Estimates, from a fitted model

yeah Nb2Li3AgSe12 has an ML-estimated fundamental band gap of 2.03 eV
Product: Sr2ScIrBr6
ML-estimated energy gap: 0.88 electron volts